Estimates, from a fitted model

For each compound: ML-estimated elastic modulus [GPa]; ML-estimated shear modulus [GPa]
Gd3Ga0.99Al0.01N is 130 55
GdTa3O9 is 230 100
Li16.37Se0.05Si4 is 49 21
TiC0.546N0.364 is 460 190
Re0.44W0.56 is 410 160
Fe0.8Ni0.2C4N8H4 is 43 17
HfZrMoC3 is 430 180
CsK5O3 is 31 12